Estimates for ideal, clean interfaces

Task: estimate the estimated r2SCAN+rVV10 result for P6/mmm SrPd5(0001) on P6/mmm ThNi2(0001).
Answer: separation work 4.1 J m-2

Q: What does estimated r2SCAN+rVV10 give for the Nb(110)/V2C(110) interface (remark: this method has passed no lab check, and failed one on pairs that react)?
A: The ideal work of separation (W_sep) is 4.5 J m-2.

Task: estimate the estimated r2SCAN+rVV10 result for orthorhombic LaLuO3(100) deposited on cubic Cu3NbSe4(110).
Answer: separation work 1 J m-2

Task: estimate the estimated r2SCAN+rVV10 result for P63/mmc Ti3AlC2(0001) on Fm-3m HfB12(100).
Answer: separation work 5.2 J m-2